To the reader: each result here is what a machine-learned model estimates the named functional would give, not a calculation or measurement. Some random noise has been added.

Note on vanadium at an interstitial site sitting between the a-SrO film and the SiGe(001) surface (remark: an idealized interface; a learned potential made the glass): segregation energy per dopant atom with estimated r²SCAN is -2.0 eV.
We report the estimated r²SCAN dopant segregation energy (best interface site relative to the semiconductor interior, negative if the interface is preferred) for substitutional As on the Si site sitting between the ScPd3 film and the Si(111) surface (remark: an idealized interface) as -0.6 eV.
The predicted segregation energy (final minus initial energy as the dopant leaves the semiconductor interior for the best interface site) for substitutional Te on the Si site where HfZn2 meets Si(110) (remark: an idealized interface), using estimated r²SCAN, is -1.56 eV.
Next is Ga occupying one Si site located at the Si(111)/LaIr5 boundary (remark: an idealized interface), where estimated r²SCAN puts the dopant segregation energy (positive if the dopant prefers the semiconductor interior to every interface site) at about -0.7 eV.
Result for an interstitial W atom at the boundary between Ge(110) and a film of YSi (remark: an idealized interface), estimated r²SCAN level, segregation energy (negative when the best interface site is more stable than a site inside the semiconductor): -3.47 eV.
Based on estimated r²SCAN, the interface segregation energy (referenced to the dopant inside the semiconductor, negative if the best interface site attracts it) for the Ti/Si(110) interface with an extra Li atom between lattice sites (remark: an idealized interface) is estimated at about -0.43 eV.
Turning to an interstitial Cu atom located at the Si(110)/Ti2Cu3 (relaxed from COD 1525232) boundary (remark: an idealized interface), the estimated r²SCAN segregation energy (best interface site versus semiconductor bulk, negative values favour pile-up) amounts to -1.56 eV.
With estimated r²SCAN, the dopant segregation energy (positive if the dopant prefers the semiconductor interior to every interface site) for Te occupying one Si site at the interface of Si(110) with an overlayer of RhSi (FeSi type) (remark: an idealized interface) is -1.81 eV.
Note that the estimated r²SCAN dopant segregation energy for an interface between a-Sc0.8Y0.2O1.5 and Si(001) containing a substitutional P atom (remark: an idealized interface; a learned potential made the glass) is -0.41 eV.
Turning to one Sc atom in an interstitial position sitting between the YGe film and the SiGe(001) surface (remark: an idealized interface), the estimated r²SCAN minimum segregation energy (interface minus semiconductor interior, at the most favourable site) amounts to about -1.92 eV.
The estimated r²SCAN value of the segregation energy (minimum dopant energy over interface sites minus its energy within the semiconductor) for In substituting for Ge at the Ge(111) face beneath a layer of Al (fcc) (remark: an idealized interface) is about -0.39 eV.
For the segregation energy (dopant energy at the best interface site minus that inside the semiconductor) for a substitutional In atom at the interface that Si(110) forms with PtGe2 (CaCl2 type) (remark: an idealized interface), the estimated r²SCAN value is -1.88 eV.
With the estimated r²SCAN functional, the interfacial segregation energy (energy at the preferred interface site, taking the semiconductor interior as zero) for substitutional C located at the Si(110)/Ni2Ge boundary (remark: an idealized interface) works out to -0.3 eV.
The value we adopt for the estimated r²SCAN interfacial segregation energy (energy at the preferred interface site, taking the semiconductor interior as zero) of a single H interstitial where WGe2 meets Si(110) (remark: an idealized interface) is -1.04 eV.
For Zn substituting for Ge at the Ge(111) face beneath a layer of PdSi (remark: an idealized interface), the minimum segregation energy (interface minus semiconductor interior, at the most favourable site) at the estimated r²SCAN level of theory is -0.9 eV.
The estimated r²SCAN number for the dopant segregation energy (positive if the dopant prefers the semiconductor interior to every interface site) of the Cr (bcc)/Ge(111) interface with a single Ag interstitial (remark: an idealized interface) is about -0.8 eV.
The estimated r²SCAN result for the dopant segregation energy (best interface site relative to the semiconductor interior, negative if the interface is preferred) of the Cr interstitial at an interface site in the Mo3Ge (A15)/Ge(001) stack (remark: an idealized interface) is about -3.2 eV.
